Surrogate-model predictions for real and hypothetical materials

MgCu2F12 (P-1) by ML-r2SCAN+U+rVV10 -> phonon zero-point energy EZP 60.4 meV/atom
Ca8Al3Zn3GaSn (P63/mmc) by ML-r2SCAN -> elastic modulus c13 20 GPa
BaSc2Ta2In6O18 (P-1) by ML-r2SCAN+rVV10 -> density-of-states mass of conduction electrons 0.38 m_0
Sr2GeO3 (P2_1/m) by ML-r2SCAN -> clamped-ion polarisability 11.8 Å³ per formula unit
Ba2Sb7Cl (P2_1/m), (100)-oriented surface, from the bulk band edges by ML-HSE06 -> EA 3.55 eV
Rb2MoCl4F2 (C2/m) by ML-r2SCAN+U+rVV10 -> atomic volume 24.5 Å³/atom
TiZnSi (C2/m) by ML-r2SCAN -> atomic volume 14.5 Å³/atom
Rb2Cu3ZrF12 (R-3m) by ML-r2SCAN and HSE06 -> ε_ion 7.1